Surrogate-model predictions

* α-quartz SiO2, Ag on Si's site next to Y on Si's site: ML-estimated HSE06 E_B (neutral) 1.85 eV